# Surrogate-model predictions for materials that may not exist (not calculations)

Calculations on TiTa2Cr2B4C3(10-10) in P-6m2 with ML-GGA-PBEsol yield a surface energy σ of 3.33 J m⁻².
With ML-r2SCAN meta-GGA, we obtain for the (001) surface of LaLiF4 in P4/mmm a surface energy σ of 0.42 J m⁻².